Surrogate-model predictions

Calculations on LaYO3(001) [Pnma] on a MgO(100) [Fm-3m] substrate with ML-predicted r²SCAN+rVV10 yield a work of separation of 0.88 J/m².
With ML-predicted r²SCAN+rVV10, we obtain for Cu(100) [Fm-3m] on a NaF(100) [Fm-3m] substrate (remark: this method failed a lab check: work of separation) a work of separation of 0.37 J/m².
With ML-predicted r²SCAN+rVV10, we obtain for P42/m PdS(101) on F-43m CdTe(110) a work of separation of 1.07 J/m².
With ML-predicted r²SCAN+rVV10, we obtain for Rh(111) on Mg-ended MgB2(0001) (aluminium diboride structure) (remark: this method has passed no lab check, and failed one on pairs that react) a work of separation of 3.88 J/m².